Surrogate-model predictions for real and hypothetical materials.

We ran ML-r2SCAN+rVV10 with HSE06 band edges on the orthorhombic calcium titanate (001)/cubic silicon(111) heterojunction and found that its valence band offset ΔEv (positive if lower in the substrate) is -3.35 eV. When the interface between platinum dialuminide and gallium antimonide (001) is calculated with ML-r2SCAN with HSE06 band edges (remark: this method failed a lab check), the ΦBn is 0.39 eV. When MoPd3 (I4/mmm, tetragonal) is calculated with ML-r²SCAN, the enthalpy of formation is -0.03 eV/atom. When the (100) surface of zinc dichromate (P21, monoclinic) (from the bulk band edges) is calculated with ML-HSE06, the E_vac − E_VBM is 9.70 eV. We ran ML-r²SCAN on LaGa2N3 (Cmc21, orthorhombic) and found that its predicted bandgap is 2.01 eV. When W(110) on Ga2O3(01−12) (corundum structure) is calculated with ML-r2SCAN+rVV10 (remark: this method failed a lab check), the work of separation is 2.49 J/m^2. We ran ML-r²SCAN on the (102) surface of RuRh6Zn (P4/mmm, tetragonal) and found that its work function Φ is 4.81 eV. When Ba0.5Sr0.5Ti0.5Ge0.5O3/PbHfO3 on LaGa0.25Sc0.75O3(001) is calculated with an ML model of a dielectric-dependent hybrid + SOC (remark: this method failed a lab check), the valence band offset ΔEv (positive if lower in the second layer) is -0.69 eV. We ran ML-r2SCAN+rVV10 on amorphous 59.5SiO2·26.6B2O3·7.6BaO·6.3TiO2 (remark: a learned potential made the glass) and found that its mass per unit volume is 2.40 g/cm³. We ran ML-RPBE on the (101) surface of cobaltic oxide (C2/c, monoclinic) and found that its F adsorption energy (RPBE) is 0.66 eV. When the Al0.875Ga0.125As0.5625P0.4375/In0.125Al0.0625Ga0.8125As0.375P0.625 interface, strained to GaAs (001) is calculated with ML-HSE06 + SOC (remark: this method failed a lab check), the conduction band offset ΔEc (positive if lower in the first layer) is 0.27 eV. When amorphous Hf0.71Al0.15Nb0.14O0.837N0.772 is calculated with ML-r²SCAN (remark: a learned potential made the glass), the ε(0) is 23.7. We ran ML-r²SCAN on the (001) surface of MgTiO3 (C2/m) and found that its E_vac − E_VBM is 6.79 eV. We ran ML-r2SCAN+rVV10 on a trigonal hafnium diselenide (0001)/4H silicon carbide (11-20) stack (remark: this method failed a lab check) and found that its work of separation is 0.40 J/m^2. We ran ML-r²SCAN on the (010) surface of Ag2NbO3 (P-1, triclinic) and found that its specific surface energy is 0.60 J/m^2. We ran ML-r²SCAN on TaNi2Ga on InP(110) and found that its interface energy is 0.70 J/m^2. We ran ML-r²SCAN on SrCa3As4 (Pmm2, orthorhombic) and found that its intrinsic resistivity at 300 K is 71 μΩ·cm. When ScZrCu2As3 (P21/m) is calculated with ML-r²SCAN, the predicted bandgap is 0.00 eV. We ran ML-r²SCAN on LuTa2O5N (Fmm2, orthorhombic) and found that its shear modulus of elasticity is 94 GPa. We ran ML-r²SCAN on the (001) surface of SmSF (P4/nmm, tetragonal) (from the bulk band edges) (remark: 4f levels left out) and found that its E_vac − E_VBM is 6.75 eV. When a-SiO2/(Ga,Ge)Ox/a-HfO2 (Ga:Ge = 75:25 in the interlayer) is calculated with ML-r²SCAN (remark: a learned potential made the glass; this method failed a lab check; the HfO2 is largely crystalline), the Vt shift is 0.111 V. When NbOF3 in bilayer form is calculated with ML-r2SCAN+rVV10 (remark: this method failed a lab check), the work of separation is 0.341 J/m^2. We ran ML-PBEsol on YNb2Al2Zn2 (P21/m, monoclinic) and found that its incompressibility is 114 GPa. When the interface between dimolybdenum carbide and zinc oxide (10-10) is calculated with ML-r²SCAN, the interface energy is 1.68 J/m^2.